Estimated by a model fitted to DFT

ML-HSE06 run on BN in F-43m, single Nb atom replacing B adjacent to Ti at a site normally held by B finished: binding energy (positive if they attract) (Nb_B(0) + Ti_B(0) → Nb_B–Ti_B(0)) = 1.35 eV